Machine-learning estimates

Formula & Space group & Method & Remark & Highest Γ-point phonon frequency [cm⁻¹] \\
\hline
tetragonal BeCd4SbPS5O3 & P42 & ML-r²SCAN+rVV10 & without LO-TO splitting & 1129 \\
cubic ordered Ca0.75Sr0.25O & Pm-3m & ML-r²SCANh & without LO-TO splitting & 394 \\
tetragonal LuOTeS2 & P4/nmm & ML-r²SCAN & without LO-TO splitting & 531 \\
trigonal CaEu2NbO6 & P312 & ML-r²SCAN & without LO-TO splitting & 693 \\
monoclinic Nb2NiSe4 & C2/m & ML-r²SCAN & without LO-TO splitting & 285 \\
monoclinic AgInGa2O4 & P2 & ML-r²SCAN & without LO-TO splitting & 731 \\
Ni3GeO4 & Immm & ML-PBEsol+U & without LO-TO splitting & 569 \\
orthorhombic Y2SnTe2S2O17 & Cmme & ML-r²SCANh & without LO-TO splitting & 1180 \\
K4MgF6 & P42/m & ML-r²SCAN & without LO-TO splitting & 454 \\
orthorhombic RhSn8Ge7F48 & Fmmm & ML-r²SCAN & without LO-TO splitting & 658 \\
TiPt4Al5 & P4/mmm & ML-r²SCAN & without LO-TO splitting & 358 \\
trigonal Cd4Po3S & P3m1 & ML-r²SCAN+rVV10 & without LO-TO splitting & 255 \\
orthorhombic Ca2SnSe4 & Pnma & ML-r²SCAN+rVV10 & without LO-TO splitting & 279 \\
cubic Mg2Pt3O8 & P4332 & ML-r²SCAN & without LO-TO splitting & 668 \\
ThCoPt2 & R-3m & ML-r²SCAN & without LO-TO splitting & 217 \\
K3Rb9Al4O29 & I-42m & ML-r²SCAN & without LO-TO splitting & 1055 \\
monoclinic Sr3Pr4O9 & C2/m & ML-r²SCANh & without LO-TO splitting & 570 \\
orthorhombic potassium manganese trichloride & Pnma & ML-r²SCAN+U+rVV10 & without LO-TO splitting & 278 \\
Tl2BiGaS4 & R-3m & ML-r²SCAN & without LO-TO splitting & 309 \\
orthorhombic Ba8Eu2Cr3F26 & Immm & ML-r²SCAN & without LO-TO splitting & 510 \\
monoclinic KAgO & P21/m & ML-r²SCAN+rVV10 & without LO-TO splitting & 515 \\
monoclinic SrTa3Tl3S18 & P21/c & ML-r²SCANh & without LO-TO splitting & 552 \\
monoclinic Cu2ZnSiSe2S2 & Pc & ML-r²SCAN & without LO-TO splitting & 477 \\
tetragonal Ba6Hf5Cr3W2O26 & I4/mmm & ML-r²SCAN+U & without LO-TO splitting & 852 \\
tetragonal Ag6SiO4(SO4) & I41/amd & ML-r²SCAN & without LO-TO splitting & 1124 \\
monoclinic K3CaHP2O8 & C2/m & ML-r²SCAN+U & without LO-TO splitting & 1646 \\
rhombohedral Pm3AsO6 & R3 & ML-r²SCAN+U & without LO-TO splitting & 656 \\
tetragonal InSbS4 & I-4 & ML-HSE & without LO-TO splitting & 379 \\
triclinic ordered FeIn0.5Ga0.5O3 & P1 & ML-r²SCAN+U & without LO-TO splitting & 666 \\
orthorhombic K2CdSn & Cmcm & ML-r²SCAN & without LO-TO splitting & 178 \\
monoclinic Cs2Cu6Te3WS8O4 & Pc & ML-r²SCAN+rVV10 & without LO-TO splitting & 858 \\
brownmillerite-type Sr2Fe2O5 & Ima2 & ML-HSE & without LO-TO splitting & 728 \\